According to ML-r²SCAN, cubic niobium nickel germanide (Nb4Ni7Ge6) (Im-3m, no. 229) has an average linear thermal expansion coefficient at 300 K of 10.2 ppm/°C.